Machine-learning estimates for possibly hypothetical materials (not simulated directly)

compound & symmetry & theory & G [GPa] \\
\hline
In2BeS4 & I-42m & ML-r2SCAN & 24 \\
CaY4AgAlBi & Fmmm & ML-r2SCAN & 30 \\
Sn5In15Pa6Mg12Hf2 & P-4m2 & ML-r2SCAN & 35 \\
In2MnTa2Zr2Se9 & Cmcm & ML-r2SCAN & 24 \\
Pt2CuN4 & P2/m & ML-r2SCAN & 79 \\
K2Be(SO4)2·2H2O & P21/c & ML-r2SCAN & 15 \\
Ti2Cu3Ni6Te9Se3 & P-31m & ML-r²SCAN+rVV10 & 30 \\
CoNd3O6 & Ia-3 & ML-r2SCAN & 48 \\
Os4BaSb12 & I41md & ML-r2SCAN & 60 \\
HgSb & R-3m & ML-r2SCAN & 10 \\
RhLa3Ge2 & Pnma & ML-r2SCAN & 26 \\
AgAu5Si & P4/mmm & ML-r2SCAN & 24 \\
Sc3GaNb12O36 & P1 & ML-r2SCAN & 73 \\
PuFr5O6 & C2/m & ML-r²SCAN+rVV10 & 15 \\
VSr3Si2O8 & P-3m1 & ML-r²SCAN+U & 64 \\
ZnTi3O & Pm-3m & ML-r2SCAN & 60 \\
C21H15ClO & Cc & ML-r²SCAN+rVV10 & 4.6 \\
La8NTe4Bi3 & R-3m & ML-r²SCAN+rVV10 & 31 \\
RhBaSiH & P4/nmm & ML-r2SCAN & 35 \\
CdSb2 & P-3m1 & ML-r²SCAN+rVV10 & 20 \\
Mg3V3Cr4O12 & P-1 & ML-r²SCAN+U & 89 \\
HfSiBi4Rh3 & Immm & ML-r²SCAN+rVV10 & 28 \\
PdRhGe & Pnma & ML-r2SCAN & 48 \\
BiLaBe & I4/mmm & ML-r2SCAN & 33 \\